Output of a DFT surrogate for possibly hypothetical materials

crystal	space group	functional	result
RhAl$_2$Cl$_8$	Ibam	ML-r2SCAN+U+rVV10	hole effective mass 11 m0
MgCoAs2O7	P21/c	ML-r2SCAN+U	hole effective mass 21 m0
AlSr$_3$Sb$_2$P	Cmce	ML-r2SCAN+rVV10	hole effective mass 0.6 m0
Sr2BiInS5	P-1	ML-r2SCAN	hole effective mass 1.0 m0
Ag3TaSeO3	P-1	ML-r2SCAN+rVV10	hole effective mass 1.3 m0
C$_{14}$H$_{12}$CaN$_2$O$_{10}$	P$\bar{1}$	ML-r2SCAN+rVV10	hole effective mass 12 m0
Mg$_7$CaK$_{16}$Te$_{32}$	P222$_1$	ML-r2SCAN+rVV10	hole effective mass 1.7 m0
V$_3$WAs$_6$O$_{24}$	P1	ML-r2SCAN+U	hole effective mass 19 m0
CuAl$_2$O$_4$H	P2$_1$/c	ML-r2SCAN	hole effective mass 5 m0
NiCrO$_4$·H$_2$O	C2/c	ML-r2SCAN+U	hole effective mass 3.0 m0
ZrNa$_3$F$_7$	Cm	ML-r2SCAN	hole effective mass 12 m0
GeC	P6$_3$mc	ML-HSE06 with spin-orbit coupling where it matters, averaged at 300 K, over all directions	direction-averaged hole mass from HSE06 0.8 m0
Mo$_2$GaYbCl$_2$O$_8$	P$\bar{1}$	ML-r2SCAN	hole effective mass 7 m0
InSr$_3$As$_3$	Pnma	ML-r2SCAN+rVV10	hole effective mass 0.6 m0
CaCrO2	C2/m	ML-r2SCAN+U	hole effective mass 4 m0
Zn$_3$Mn$_2$CaSrS$_7$	Cm	ML-r2SCAN+rVV10	hole effective mass 2.0 m0